{"compound": "RbNd₂CuSe₄", "space_group": "Cmcm", "method": "ML-DFT (r2SCAN)", "remark": "4f levels left out", "predicted band gap volume deformation potential [eV]": 1.87}
{"compound": "Hf₂PdNiBi₂", "space_group": "I4̄2d", "method": "ML-DFT (r2SCAN)", "predicted band gap volume deformation potential [eV]": -1.26}
{"compound": "FrNaTe", "space_group": "P4/nmm", "method": "ML-r2SCAN+rVV10", "predicted band gap volume deformation potential [eV]": -3.40}
{"compound": "SrMg4O5", "space_group": "Pmmn", "method": "ML-DFT (r2SCAN)", "predicted band gap volume deformation potential [eV]": -5.78}
{"compound": "Pd(AlF₄)F", "space_group": "P4/n", "method": "ML-DFT (r2SCAN)", "predicted band gap volume deformation potential [eV]": -0.05}
{"compound": "EuTaO4", "space_group": "Pmm2", "method": "ML-DFT (r2SCAN)", "predicted band gap volume deformation potential [eV]": -2.04}
{"compound": "BaSrC₂O₆", "space_group": "P31m", "method": "ML-DFT (r2SCAN)", "predicted band gap volume deformation potential [eV]": -1.54}
{"compound": "Sr₂MgAs₂", "space_group": "Ibam", "method": "ML-DFT (r2SCAN)", "predicted band gap volume deformation potential [eV]": 1.23}
{"compound": "C6H12AuN8O8", "space_group": "P-1", "method": "ML-r2SCAN+rVV10", "predicted band gap volume deformation potential [eV]": 0.41}
{"compound": "Cd2TeSe", "space_group": "R3m", "method": "ML-r2SCAN+rVV10", "predicted band gap volume deformation potential [eV]": -1.45}
{"compound": "C₂H₉N₄O₄As", "space_group": "Cc", "method": "ML-r2SCAN+rVV10", "predicted band gap volume deformation potential [eV]": 0.95}
{"compound": "RbZnAuS₂", "space_group": "Cmme", "method": "ML-DFT (r2SCAN)", "predicted band gap volume deformation potential [eV]": 2.32}
{"compound": "CsH₅Br₂O₆F₄", "space_group": "P2₁/c", "method": "ML-DFT (r2SCAN)", "predicted band gap volume deformation potential [eV]": 1.06}
{"compound": "Ra3ZnGe5O14", "space_group": "P321", "method": "ML-DFT (r2SCAN)", "predicted band gap volume deformation potential [eV]": -2.89}
{"compound": "MgHgS2", "space_group": "P3m1", "method": "ML-r2SCAN+rVV10", "predicted band gap volume deformation potential [eV]": -2.21}
{"compound": "ScMnInS₃", "space_group": "Pnma", "method": "ML-DFT (r2SCAN)", "predicted band gap volume deformation potential [eV]": 2.62}
{"compound": "CaSn(SeO3)2", "space_group": "C2/c", "method": "ML-DFT (r2SCAN)", "predicted band gap volume deformation potential [eV]": 1.53}
{"compound": "Cl2SiF6", "space_group": "P42/mnm", "method": "ML-r2SCAN+U", "predicted band gap volume deformation potential [eV]": -0.45}
{"compound": "C₃₈H₂₄Co₂Ho₆O₁₀", "space_group": "P1̄", "method": "ML-r2SCAN+rVV10", "remark": "4f levels left out", "predicted band gap volume deformation potential [eV]": 0.24}
{"compound": "Si₃Te₅S", "space_group": "P2₁/c", "method": "ML-DFT (r2SCAN)", "predicted band gap volume deformation potential [eV]": 2.36}
{"compound": "SrLaFeWO₆", "space_group": "P2₁/m", "method": "ML-r2SCAN+U", "predicted band gap volume deformation potential [eV]": 2.03}
{"compound": "SrLa2CoO6", "space_group": "Pbam", "method": "ML-r2SCAN+U", "predicted band gap volume deformation potential [eV]": 1.75}
{"compound": "Rb₂Cd₂O₃", "space_group": "P2₁/c", "method": "ML-DFT (r2SCAN)", "predicted band gap volume deformation potential [eV]": -1.28}
{"compound": "Li₂In₃SbO₈", "space_group": "R3̄m", "method": "ML-DFT (r2SCAN)", "predicted band gap volume deformation potential [eV]": -3.79}
{"compound": "PbSnO₃", "space_group": "Pm3̄m", "method": "ML-DFT (r2SCAN)", "predicted band gap volume deformation potential [eV]": -5.76}
{"compound": "LiMnInS₃", "space_group": "Cm", "method": "ML-r2SCAN+rVV10", "predicted band gap volume deformation potential [eV]": -2.06}
{"compound": "AgTlGe₂O₆", "space_group": "C2/c", "method": "ML-DFT (r2SCAN)", "predicted band gap volume deformation potential [eV]": 0.29}
{"compound": "NaGeAsO₅", "space_group": "C2/c", "method": "ML-DFT (r2SCAN)", "predicted band gap volume deformation potential [eV]": -8.96}
{"compound": "C₈H₈DySO₉", "space_group": "P1̄", "method": "ML-r2SCAN+rVV10", "remark": "4f levels left out", "predicted band gap volume deformation potential [eV]": 1.01}
{"compound": "MgSnWO₆", "space_group": "P321", "method": "ML-DFT (r2SCAN)", "predicted band gap volume deformation potential [eV]": -1.91}
{"compound": "NiPd₃O₆", "space_group": "Cmmm", "method": "ML-DFT (r2SCAN)", "predicted band gap volume deformation potential [eV]": -0.75}
{"compound": "Ba4Sc3O7(AcO3)", "space_group": "Amm2", "method": "ML-r2SCAN+U", "predicted band gap volume deformation potential [eV]": 0.09}